{"compound": "germanium/InGaAs (25% In) heterojunction, coherently strained to (001)-oriented Si0.6875Ge0.3125", "method": "ML-HSE06+SOC", "remark": "this method failed a lab check", "conduction band offset ΔE_c (positive if lower in Ge) [eV]": -0.2}
{"compound": "In0.4375Al0.5Ga0.0625P/InAlAs (25% In) heterojunction, coherently strained to (001)-oriented Al0.8125Ga0.1875P", "method": "ML-HSE06+SOC", "remark": "this method failed a lab check", "conduction band offset ΔE_c (positive if lower in In0.4375Al0.5Ga0.0625P) [eV]": -0.1}
{"compound": "GaAsP (31.25% P)/GaAsP (43.75% P) heterojunction, coherently strained to (001)-oriented GaAs", "method": "ML-HSE06+SOC", "remark": "this method failed a lab check", "conduction band offset ΔE_c (positive if lower in GaAs0.6875P0.3125) [eV]": 0.1}
{"compound": "In0.375Al0.4375Ga0.1875As/InPSb (25% Sb) heterojunction, coherently strained to (110)-oriented InP", "method": "ML-HSE06+SOC", "remark": "this method failed a lab check", "conduction band offset ΔE_c (positive if lower in In0.375Al0.4375Ga0.1875As) [eV]": -0.1}
{"compound": "gallium arsenide/gallium phosphide heterojunction, coherently strained to (001)-oriented Zn0.75Cd0.25Se", "method": "ML-HSE06+SOC", "remark": "this method failed a lab check", "conduction band offset ΔE_c (positive if lower in GaAs) [eV]": 0.1}
{"compound": "Cd0.625Mg0.375Te/Zn0.1875Mg0.8125Te on CdTe(110)", "method": "ML-HSE06+SOC", "remark": "this method failed a lab check", "conduction band offset ΔE_c (positive if lower in Cd0.625Mg0.375Te) [eV]": 0.4}
{"compound": "In0.75Al0.25As/In0.8125Ga0.1875As on GaSb(001)", "method": "ML-HSE06+SOC", "remark": "this method failed a lab check", "conduction band offset ΔE_c (positive if lower in In0.75Al0.25As) [eV]": -0.3}
{"compound": "AlAsSb (31.25% Sb)/zinc selenide heterojunction, coherently strained to (001)-oriented InP", "method": "ML-HSE06+SOC", "remark": "this method failed a lab check", "conduction band offset ΔE_c (positive if lower in AlAs0.6875Sb0.3125) [eV]": -0.3}
{"compound": "In0.4375Ga0.5625As0.9375P0.0625/ZnSe on GaAs(001)", "method": "ML-HSE06+SOC", "remark": "this method failed a lab check", "conduction band offset ΔE_c (positive if lower in In0.4375Ga0.5625As0.9375P0.0625) [eV]": 0.4}
{"compound": "In0.625Al0.375As/Cd0.0625Mg0.9375S on GaAs(110)", "method": "ML-HSE06+SOC", "remark": "this method failed a lab check", "conduction band offset ΔE_c (positive if lower in In0.625Al0.375As) [eV]": 0.5}
{"compound": "Al0.5625Ga0.4375As0.625P0.375/Al0.1875Ga0.8125As on GaAs(001)", "method": "ML-HSE06+SOC", "remark": "this method failed a lab check", "conduction band offset ΔE_c (positive if lower in Al0.5625Ga0.4375As0.625P0.375) [eV]": 0.0}
{"compound": "InAs/In0.0625Al0.5625Ga0.375As0.375Sb0.625 on Al0.875Ga0.125Sb(110)", "method": "ML-HSE06+SOC", "remark": "this method failed a lab check", "conduction band offset ΔE_c (positive if lower in InAs) [eV]": 1.0}